Estimated by a model fitted to DFT

{"formula": "TiSi2 (010) (Fddd) deposited on VB2 (10-11)", "xc": "estimated r2SCAN+rVV10", "separation work [J/m^2]": 2.8}
{"formula": "TmIn3 (100) deposited on Y2C (10-14)", "xc": "estimated r2SCAN+rVV10", "separation work [J/m^2]": 2}
{"formula": "ScPt (110) deposited on BAsO4 (100)", "xc": "estimated r2SCAN+rVV10", "remark": "this method failed a lab check: work of separation", "separation work [J/m^2]": 2.8}
{"formula": "AgScSe2 (10-10) deposited on Bi2OS2 (001)", "xc": "estimated r2SCAN+rVV10", "separation work [J/m^2]": 0.5}
{"formula": "NbGe2 (10-10) deposited on AlF3 (10-14)", "xc": "estimated r2SCAN+rVV10", "remark": "this method failed a lab check: work of separation", "separation work [J/m^2]": 1.1}
{"formula": "P21/m MoTe2(001) on R-3m RbTmS2(10-14)", "xc": "estimated r2SCAN+rVV10", "remark": "this method failed a lab check: work of separation", "separation work [J/m^2]": 0.3}
{"formula": "Tl (0001)/TaC (110) interface", "xc": "estimated r2SCAN+rVV10", "remark": "this method has passed no lab check, and failed one on pairs that react", "ideal work of separation (W_sep) [J/m^2]": 1.9}
{"formula": "Pm-3m HfRu(110) on P-4m2 AlGaAs2(001) [zincblende (100)]", "xc": "estimated r2SCAN+rVV10", "remark": "this method failed a lab check: work of separation", "separation work [J/m^2]": 2.2}
{"formula": "I-42d CuInSe2(101) on P-4m2 CdZnTe2(100) [zincblende (110)]", "xc": "estimated r2SCAN+rVV10", "separation work [J/m^2]": 0.5}
{"formula": "Pt3Si (10-1) deposited on ZnAl2O4 (110)", "xc": "estimated r2SCAN+rVV10", "remark": "this method failed a lab check: work of separation", "separation work [J/m^2]": 1.5}
{"formula": "MgCu2 (111) deposited on GaSb (111)A", "xc": "estimated r2SCAN+rVV10", "remark": "this method failed a lab check: work of separation", "separation work [J/m^2]": 1.7}
{"formula": "Ccce AuSn4(001) on P4/mmm FePt(001)", "xc": "estimated r2SCAN+rVV10", "separation work [J/m^2]": 3}
{"formula": "R-3m LiPb(01-12) on I41/amd Mo2N(001)", "xc": "estimated r2SCAN+rVV10", "separation work [J/m^2]": 1.8}
{"formula": "YAg (100) deposited on LaCu2 (0001)", "xc": "estimated r2SCAN+rVV10", "separation work [J/m^2]": 3.1}
{"formula": "Cs2O (0001) deposited on TlAgTe (001)", "xc": "estimated r2SCAN+rVV10", "separation work [J/m^2]": 0.3}
{"formula": "ZrMo2 (100) deposited on ScNiSb (100)", "xc": "estimated r2SCAN+rVV10", "remark": "this method failed a lab check: work of separation", "separation work [J/m^2]": 2.9}
{"formula": "HfGeTe4 (010) deposited on ScAlN2 (110) [wurtzite (10-10)]", "xc": "estimated r2SCAN+rVV10", "separation work [J/m^2]": 0.4}
{"formula": "Fm-3m HoS(100) on P63/mmc Re(10-10)", "xc": "estimated r2SCAN+rVV10", "separation work [J/m^2]": 2.4}
{"formula": "P4/mmm CoPt(100) on C2/c Cu6Sn5(001)", "xc": "estimated r2SCAN+rVV10", "separation work [J/m^2]": 3.4}
{"formula": "RbSmS2 (0001) deposited on NiBr2 (0001)", "xc": "estimated r2SCAN+rVV10", "separation work [J/m^2]": 0.2}
{"formula": "Cr3Si (110) deposited on ErSb (100)", "xc": "estimated r2SCAN+rVV10", "separation work [J/m^2]": 2.8}
{"formula": "Cu (100) deposited on ZnGeAs2 (100)", "xc": "estimated r2SCAN+rVV10", "remark": "this method failed a lab check: work of separation", "separation work [J/m^2]": 1.9}
{"formula": "Ce (111)/YAlO3 (010) interface", "xc": "estimated r2SCAN+rVV10", "remark": "this method failed a lab check: a work of adhesion's change between two substrates", "ideal work of separation (W_sep) [J/m^2]": 3}
{"formula": "cubic C (111) deposited on TlInTe2 (100)", "xc": "estimated r2SCAN+rVV10", "separation work [J/m^2]": 0.7}